Estimates, from a fitted model

Columns: ML-estimated linear thermal expansivity [10⁻⁶/K]; ML-estimated bulk modulus B [GPa]; ML-estimated Debye temperature [K]; ML-estimated ΔH_f [eV per atom]; ML-estimated melting temperature [K]
PrCsO2 | 13.4 72 271 -2.8 1872
Ir0.15Bi0.85 | 14.9 45.9 115 -0.03 689
AlLiSrCl6 | 26.3 25.3 242 -2.3 783
Bi7Yb3O15 | 10.3 75 267 -2.1 1518
O2Os0.94Te0.06 | 5.2 270 434 -1.0 1786
InRbO2 | 13.3 97 358 -1.8 1717
AlNiHf2C2 | 8.4 186 441 -0.79 2296
KZr2FeO6 | 7.6 141 495 -3.0 1918